Machine-learning estimates, not calculations

formula  functional  remark  result
Fm-3m Cu(110) on I4/mcm V5Si3(110)  ML-predicted r2SCAN+rVV10  -  separation work 3.64 J/m²
hexagonal HfB2(10-11)/orthorhombic MgB4(100) junction  ML-predicted r2SCAN+rVV10  this method failed a lab check: work of separation  separation work 2.29 J/m²
Pd(111) on top of LiF(110) (rock salt structure)  ML-predicted r2SCAN+rVV10  this method failed a lab check: a work of adhesion's change between two substrates  ideal work of separation (W_sep) 0.66 J/m²
tetragonal WB(001)/FeB-type ZrGe(110) junction  ML-predicted r2SCAN+rVV10  -  separation work 2.81 J/m²